{"compound": "SrCaSi", "space_group": "Cc", "method": "ML-DFT (r2SCAN)", "remark": "without LO-TO splitting", "highest phonon wavenumber at q = 0 (without LO–TO splitting) [cm⁻¹]": 250}
{"compound": "HfTaAl2ZnGa", "space_group": "Amm2", "method": "ML-DFT (r2SCAN)", "remark": "without LO-TO splitting", "highest phonon wavenumber at q = 0 (without LO–TO splitting) [cm⁻¹]": 352}